According to ML-r2SCAN, Bi and In on each other's sites in Bi2CuInO6 (P21/c) (charge: 0) has an energy to exchange two nearby atoms of 0.7 eV.
At the ML-r²SCAN+rVV10 level, Bi and Mn on each other's sites in Bi2MnSe4 (R-3m) (charge: 0) shows an energy to exchange two nearby atoms of 0.4 eV.
According to ML-r2SCAN, Mg and Pt on each other's sites in MgPt (Pm-3m) (charge: 0) has an energy to exchange two nearby atoms of 2.7 eV.
At the ML-r2SCAN level, a single K ↔ Cr site swap in triclinic potassium dichromate(VI) (charge: 0) shows an energy to exchange two nearby atoms of 5.0 eV.
According to ML-r2SCAN, a single Ti ↔ Rb site swap in rubidium tetratitanate (Rb2Ti4O9) (C2/m) (charge: 0) has an energy to exchange two nearby atoms of 4.2 eV.
According to ML-r2SCAN, a single Sc ↔ Ti site swap in Y2ScTi4N7 (C2/m) (charge: 0) has an energy to exchange two nearby atoms of -0.4 eV.
According to ML-r2SCAN, a single Gd ↔ Po site swap in Gd14Al2Po7O17 (P-1) (charge: 0) has an energy to exchange two nearby atoms of 7.7 eV.
According to ML-r2SCAN, a single La ↔ Ta site swap in LaZrTa3O11 (C222_1) (charge: 0) has an energy to exchange two nearby atoms of 3.4 eV.